Estimates for ideal, clean interfaces

We ran ML-predicted r2SCAN+rVV10 on hexagonal Ti(101̄0) grown on triclinic In₄Sn₃O₁₂(001) (remark: this method failed a lab check: work of separation) and found that its work of separation W_sep is 4.81 J/m2.

When orthorhombic Sr₂Nb₂O₇(010) grown on rhombohedral SmSI(0001) is calculated with ML-predicted r2SCAN+rVV10, the work of separation W_sep is 0.27 J/m2.

When hexagonal Tm(101̄0) grown on Td-WTe₂(001) is calculated with ML-predicted r2SCAN+rVV10, the work of separation W_sep is 1.68 J/m2.

When tetragonal Zr₂Ni(101) grown on cubic Nb₃Sn(100) is calculated with ML-predicted r2SCAN+rVV10, the work of separation W_sep is 3.8 J/m2.

When face-centered cubic Ag(110) grown on orthorhombic SiSe₂(010) is calculated with ML-predicted r2SCAN+rVV10 (remark: this method failed a lab check: work of separation), the work of separation W_sep is 0.55 J/m2.

We ran ML-predicted r2SCAN+rVV10 on bcc V(100) grown on cubic LuPd(100) and found that its work of separation W_sep is 3.47 J/m2.

We ran ML-predicted r2SCAN+rVV10 on hexagonal PdTe(0001) grown on rhombohedral RbLaSe₂(112̄0) (remark: this method failed a lab check: work of separation) and found that its work of separation W_sep is 0.83 J/m2.

We ran ML-predicted r2SCAN+rVV10 on cubic Ir(110) grown on tetragonal Ti₅Si₄(101) and found that its work of separation W_sep is 5.76 J/m2.

We ran ML-predicted r2SCAN+rVV10 on cubic AlSb(110) grown on chalcopyrite AgAlTe₂(101) and found that its work of separation W_sep is 0.64 J/m2.

We ran ML-predicted r2SCAN+rVV10 on tetragonal CuInS₂(110) grown on cubic ZrOS(110) and found that its work of separation W_sep is 1.17 J/m2.

We ran ML-predicted r2SCAN+rVV10 on α-W(110) grown on rhombohedral CsICl₂(112̄0) (remark: this method failed a lab check: work of separation) and found that its work of separation W_sep is 1.59 J/m2.

We ran ML-predicted r2SCAN+rVV10 on Fm-3m LaSe(100) on F-43m InP(100) (remark: this method failed a lab check: work of separation) and found that its work of separation W_sep is 1.54 J/m2.

We ran ML-predicted r2SCAN+rVV10 on Im-3m W(110) on Pm-3m SrTiO3(110) (remark: this method failed a lab check: work of separation) and found that its work of separation W_sep is 2.03 J/m2.

When cubic FeNi₃(111) grown on cubic Laves phase ScNi₂(111) is calculated with ML-predicted r2SCAN+rVV10, the work of separation W_sep is 4.7 J/m2.

When Ca(111) on SrHfO3(001) (orthorhombic perovskite structure) is calculated with ML-predicted r2SCAN+rVV10 (remark: this method failed a lab check: a work of adhesion's change between two substrates), the work of separation W_sep is 1.39 J/m2.

When hexagonal Ti₂InN(0001) grown on monoclinic Nb₆C₅(021) is calculated with ML-predicted r2SCAN+rVV10, the work of separation W_sep is 3.86 J/m2.

We ran ML-predicted r2SCAN+rVV10 on tetragonal V₃B₂(100) grown on L10 MnPt(110) and found that its work of separation W_sep is 4.58 J/m2.

We ran ML-predicted r2SCAN+rVV10 on Fm-3m Al(111) on P6/mmm LaZn5(0001) and found that its work of separation W_sep is 2.3 J/m2.

When X₁-La₂SiO₅(101̄) grown on rhombohedral BaGeF₆(011̄2) is calculated with ML-predicted r2SCAN+rVV10, the work of separation W_sep is 0.68 J/m2.

When trigonal Ag₂F(101̄0) grown on cubic MgAu(111) is calculated with ML-predicted r2SCAN+rVV10, the work of separation W_sep is 2.6 J/m2.

When tetragonal Ta₂Si(101) grown on rhombohedral Sr₂NI(101̄4) is calculated with ML-predicted r2SCAN+rVV10 (remark: this method failed a lab check: work of separation), the work of separation W_sep is 1.41 J/m2.

When fcc Pb(100) grown on tetragonal ZrS(001) is calculated with ML-predicted r2SCAN+rVV10, the work of separation W_sep is 0.78 J/m2.

When Fm-3m Au(111) on P63/mmc RhTe(10-11) is calculated with ML-predicted r2SCAN+rVV10, the work of separation W_sep is 1.86 J/m2.

When tetragonal MgH₂(110) grown on tetragonal K₂PtCl₄(100) is calculated with ML-predicted r2SCAN+rVV10, the work of separation W_sep is 0.13 J/m2.

We ran ML-predicted r2SCAN+rVV10 on Pm-3m Mg3NF3(100) on F-43m ZnTe(100) and found that its work of separation W_sep is 0.88 J/m2.

When cubic Laves phase HfMo₂(100) grown on body-centered tetragonal In(001) is calculated with ML-predicted r2SCAN+rVV10, the work of separation W_sep is 3.1 J/m2.

We ran ML-predicted r2SCAN+rVV10 on P63/mmc Re(10-11) on Fm-3m CoSi2(111) and found that its work of separation W_sep is 4.69 J/m2.

When orthorhombic Ru₅Si₃(110) grown on AlB2-type ThNi₂(101̄0) is calculated with ML-predicted r2SCAN+rVV10, the work of separation W_sep is 4.93 J/m2.

We ran ML-predicted r2SCAN+rVV10 on cubic MgAg(100) grown on fcc Pt(100) and found that its work of separation W_sep is 4.02 J/m2.

We ran ML-predicted r2SCAN+rVV10 on hexagonal Sr(0001) grown on cubic GaSb(110) (remark: this method failed a lab check: work of separation) and found that its work of separation W_sep is 1.45 J/m2.

We ran ML-predicted r2SCAN+rVV10 on cubic Cu₃Au(110) grown on cubic LaPt₂(100) and found that its work of separation W_sep is 2.87 J/m2.

We ran ML-predicted r2SCAN+rVV10 on orthorhombic Rb₂PtS₂(001) grown on hexagonal CdSe(112̄0) and found that its work of separation W_sep is 0.33 J/m2.